Formula, Space group, Case, Method, Remark, Result
Cu2SiSe3(010)/MgTe(10-10) interface, -, -, ML-r2SCAN+rVV10 with HSE06 band edges, -, hole barrier from Cu2SiSe3 into MgTe 0.65 eV
Se4SiSn, I-42m, "(310)-oriented surface, from the bulk band edges", ML-r2SCAN meta-GGA, -, E_vac − E_VBM 6.10 eV
Cr3Ge contact on H-terminated diamond(111), -, -, ML-r2SCAN meta-GGA, -, interface energy 1.22 J/m²
scandium copper arsenide Sc6CuAs2, P-62m, -, ML-r2SCAN meta-GGA, -, formation energy from the elements -0.77 eV/atom
(La2O3)0.598(SiO2)0.291(Al2O3)0.111 glass, -, -, ML-HSE06 hybrid DFT, a learned potential made the glass, predicted band gap Eg including band-tail states 5.19 eV
calcium nickel rhodium phosphide Ca2NiRh4P3, P-4m2, -, ML-r2SCAN meta-GGA, -, predicted bandgap 0.00 eV
amorphous Zn50Hf30Ge14Sn6 oxide, -, -, ML-r2SCAN+rVV10, a learned potential made the glass, formation energy -2.37 eV/atom
Rb2CaTi5O12, R-3, -, ML-r2SCAN meta-GGA, -, ε(0) 23.6